Estimated by a model fitted to DFT

{"compound": "cubic ZnS (110) on a Sb2Te3 (0001) substrate", "method": "estimated r2SCAN+rVV10", "work of separation [J/m²]": 0.27}
{"compound": "Pm-3m RuAl(110) on Pnma SrCaSn(001)", "method": "estimated r2SCAN+rVV10", "remark": "this method failed a lab check: work of separation", "work of separation [J/m²]": 1.96}
{"compound": "Cmcm ZrSi2(010) on P6/mmm YCu5(0001)", "method": "estimated r2SCAN+rVV10", "work of separation [J/m²]": 3.73}
{"compound": "Fm-3m HoTe(100) on R-3m Ca2PI(10-14)", "method": "estimated r2SCAN+rVV10", "remark": "this method failed a lab check: work of separation", "work of separation [J/m²]": 0.94}
{"compound": "N-terminated tungsten carbide-type TaN (10−12)/Pb (001) interface", "method": "estimated r2SCAN+rVV10", "remark": "this method has passed no lab check, and failed one on pairs that react", "work of separation [J/m²]": 0.89}
{"compound": "Pd2B (010) on a cubic CdSe (110) substrate", "method": "estimated r2SCAN+rVV10", "remark": "this method failed a lab check: work of separation", "work of separation [J/m²]": 1.1}
{"compound": "TiNiSn (110) on a CsAuCl3 (112) substrate", "method": "estimated r2SCAN+rVV10", "work of separation [J/m²]": 1.89}
{"compound": "Fd-3m LaRh2(100) on R-3c Ni3C(11-23)", "method": "estimated r2SCAN+rVV10", "work of separation [J/m²]": 3.42}
{"compound": "HfSi (210) on a BeSe (100) substrate", "method": "estimated r2SCAN+rVV10", "remark": "this method failed a lab check: work of separation", "work of separation [J/m²]": 1.36}
{"compound": "P-31c Ti3O(10-11) on Pm-3n V3Sb(110)", "method": "estimated r2SCAN+rVV10", "work of separation [J/m²]": 5.12}
{"compound": "hexagonal C (0001) on a ScNi2 (100) substrate", "method": "estimated r2SCAN+rVV10", "work of separation [J/m²]": 1.13}
{"compound": "Ta2Ni (101) on a Hf5Te4 (110) substrate", "method": "estimated r2SCAN+rVV10", "work of separation [J/m²]": 2.31}
{"compound": "Pm-3m PdCu3(100) on I-43d Y2C3(100)", "method": "estimated r2SCAN+rVV10", "work of separation [J/m²]": 2.61}
{"compound": "Ti8Se3 (20-1) on a V3B4 (110) substrate", "method": "estimated r2SCAN+rVV10", "work of separation [J/m²]": 4.47}
{"compound": "HfB2 (10-11) on a bcc W (111) substrate", "method": "estimated r2SCAN+rVV10", "work of separation [J/m²]": 4.14}
{"compound": "brookite-type TiO2 (001)/Be (0001) interface", "method": "estimated r2SCAN+rVV10", "remark": "this method failed a lab check: a work of adhesion's change between two substrates", "work of separation [J/m²]": 1.43}